Surrogate-model predictions

ML-predicted HSE06 run on wurtzite GaN (P63mc), W on Ga's site next to interstitial Cl finished: binding energy (positive if they attract) (Fermi level at mid-gap) = 0.26 eV
estimated HSE06 run on B4 zinc oxide, Cl_O-C_O finished: binding energy (positive if they attract) (between neutral defects) = 1.14 eV
ML-estimated HSE06 run on boron nitride (F-43m), Sn_B-Li_B finished: binding energy (positive if they attract) (Li_B(-2) + Sn_B(+1) → Li_B–Sn_B(-1)) = 1.48 eV
ML-HSE06 run on zircon (ZrSiO4), Zn_Si-Sc_Si finished: binding energy (positive if they attract) (Sc_Si(0) + Zn_Si(+1) → Sc_Si–Zn_Si(+1)) = 0.56 eV
ML-predicted HSE06 run on monoclinic hafnium oxide, Be_i-Zr_Hf finished: binding energy (positive if they attract) (Fermi level at the host's own trapped hole's level) = 0.05 eV
ML-estimated HSE06 run on sphalerite zinc selenide, Na_i-Fe_i finished: binding energy (positive if they attract) (Fe_i(+2) + Na_i(+1) → Fe_i–Na_i(+3)) = -0.6 eV
surrogate HSE06 run on monoclinic zirconia (P21/c), Nb_Zr-Mn_Zr finished: binding energy (positive if they attract) (Mn_Zr(-2) + Nb_Zr(-1) → Mn_Zr–Nb_Zr(-3)) = -0.29 eV
ML-predicted HSE06 run on bixbyite indium oxide, Na_i-Si_In finished: binding energy (positive if they attract) (Si_In(+1) + Na_i(+1) → Si_In–Na_i(+2)) = 0.08 eV
estimated HSE06 run on α-quartz silica, Va_Si-Mg_Si finished: binding energy (positive if they attract) (Mg_Si(-2) + v_Si(-2) → Mg_Si–v_Si(-4)) = -1.12 eV
ML-estimated HSE06 run on 4H-silicon carbide (P63mc), Cl_i-B_Si finished: binding energy (positive if they attract) (B_Si(-1) + Cl_i(+1) → B_Si–Cl_i(0)) = 1.86 eV
ML-HSE06 run on IGZO (P2/m), Fe_In-Ag_In, an ordered alloy finished: binding energy (positive if they attract) (between neutral defects) = 0.36 eV
surrogate HSE06 run on HZO (Pc), Be_Zr-Al_Hf, an ordered alloy finished: binding energy (positive if they attract) (Fermi level at the conduction band's bottom) = 0.04 eV
ML-HSE06 run on sinoite (disilicon dinitride oxide), C_i-Sn_Si finished: binding energy (positive if they attract) (Sn_Si(0) + C_i(+2) → Sn_Si–C_i(+2)) = 0.41 eV
surrogate HSE06 run on rutile titanium dioxide, Zn_Ti-Lu_Ti finished: binding energy (positive if they attract) (Lu_Ti(-1) + Zn_Ti(0) → Lu_Ti–Zn_Ti(-1)) = 0.37 eV
ML-predicted HSE06 run on C (Fd-3m), Ge on C's site next to interstitial Fe finished: binding energy (positive if they attract) (Ge_C(0) + Fe_i(-1) → Ge_C–Fe_i(-1)) = 0.84 eV
ML-estimated HSE06 run on cubic boron arsenide, pair made of vanadium in an interstitial position and B-site Ti finished: binding energy (positive if they attract) (between neutral defects) = 0.82 eV